Sc5Sn3/c-BN(001) contact; ML-r²SCAN; interface energy 2.26 J/m²
Ti3Pt5/Si(111) contact; ML-r²SCAN; interface energy 0.24 J/m²
ErZn12/InGaP2(001) contact; ML-r²SCAN; interface energy 0.42 J/m²
ZrSi/AlGaN2(000-1) contact; ML-r²SCAN; interface energy 0.64 J/m²
MoPt2Si3/4H-SiC(000-1) contact; ML-r²SCAN; interface energy 1.36 J/m²
Tl/AlGaAs2(110) contact; ML-r²SCAN; interface energy 0.72 J/m²
TiSi/diamond(110) contact; ML-r²SCAN; interface energy 3.41 J/m²
Ti2Pd3/Si(110) contact; ML-r²SCAN; interface energy 0.01 J/m²
Rh3Se8 on ZnS(001); ML-r²SCAN; interface energy 0.94 J/m²
HfRh3 on InAlP2(001); ML-r²SCAN; interface energy -0.17 J/m²
Ta2Ni/diamond(110) contact; ML-r²SCAN; interface energy 3.47 J/m²
TaC/InP(110) contact; ML-r²SCAN; interface energy 1.11 J/m²
Ni3Si on GaP(001); ML-r²SCAN; interface energy 1.07 J/m²
Nb3Ga on CdSe(10-10); ML-r²SCAN; interface energy 0.37 J/m²
SrSi/N-terminated diamond(110) contact; ML-r²SCAN; interface energy 4.66 J/m²
IrSn2/diamond(111) contact; ML-r²SCAN; interface energy 3.90 J/m²
FePt3/Ga2AsP(001) contact; ML-r²SCAN; interface energy 0.44 J/m²
CoGa on CdTe(110); ML-r²SCAN; interface energy 0.91 J/m²
PdCu/InAlAs2(110) contact; ML-r²SCAN; interface energy 0.03 J/m²
Ti2Ga/ZnO(10-10) contact; ML-r²SCAN; interface energy -2.14 J/m²
NbPt2/BAs(110) contact; ML-r²SCAN; interface energy 1.51 J/m²
Hf on 4H-SiC(000-1); ML-r²SCAN; interface energy -0.47 J/m²
Hf2Ga/Cd2SeTe(001) contact; ML-r²SCAN; interface energy -0.03 J/m²
Pt7Cu/β-Ga2O3(-201) contact; ML-r²SCAN; interface energy 1.83 J/m²
NbCr2/Ge(110) contact; ML-r²SCAN; interface energy 0.65 J/m²
TiH2/AlN(10-10) contact; ML-r²SCAN; interface energy 2.01 J/m²
Ta2AlC/Si(001) contact, with segregated Li; ML-r²SCAN; interface energy 0.76 J/m²
CaPb3/4H-SiC(0001) contact; ML-r²SCAN; interface energy 1.52 J/m²
Hf4CuSi4/4H-SiC(000-1) contact; ML-r²SCAN; interface energy 1.75 J/m²
WIr3 on AlGaAs2(001); ML-r²SCAN; interface energy 1.31 J/m²
PdIn/ZnSe(001) contact; ML-r²SCAN; interface energy 0.84 J/m²
Hf5Sn3 on ZnO(10-10); ML-r²SCAN; interface energy -2.36 J/m²